Estimates, from a fitted model

Columns: ML-estimated indentation hardness [gigapascals]; ML-estimated thermal conductivity [W/(cm K)]; ML-estimated polycrystalline bulk modulus [gigapascals]; ML-estimated average atomic volume [Å³]
Nb0.4Co2.6 (P6_3/mmc, #194), 5.4 0.285 198 11.81
H2Si2Yb, 5.9 0.158 60 13.96
Ta0.87W0.13C, 18 0.325 353 10.84
B2Ir2PdRh5 (P4/mbm, #127), 6.4 0.254 275 12.53
Br2IRb, 0.41 0.00500 9.5 37.8
Ti2Al0.75Mg0.25Nb, 5.8 0.117 118 17.35
Rh1.2Pt2.8 (Fm-3m, #225), 0.8 0.72 272 14.66
K0.94Rb0.06AlO2, 5.0 0.0342 78 14.65
Ag8Cr17Cu33Fe17Ga8Ir17, 3.8 0.125 164 13.26
B14Be8Gd3, 17 0.268 156 9.63
Bi8Ce3Mn2S20, 1.7 0.0073 47.1 24.0
Si0.3Ge0.7Ir, 7.2 0.109 186 14.94
La2Lu3Nb3O15, 6.8 0.0162 136 13.10
CoFePdRu, 2.5 0.459 190 13.13
GdRh3Si, 5.6 0.101 165 15.83
Pt6Sn6Y, 5.7 0.144 137 20.1
Bi1.8La0.2Se3, 1.2 0.0066 44.3 28.5
Re2Si, 13 0.164 294 13.64
Al3F14K5, 1.2 0.0270 31.8 14.74
Ho4.57RhMg0.43, 2.3 0.0077 57 26.8
Re0.6Co0.4N (Fm-3m, #225), 14 0.199 297 10.09
AuNi3, 2.1 0.77 180 12.41
Ta2GeO7, 10 0.0348 142 12.57
Fe5O12Sm3, 11 0.0481 157 12.23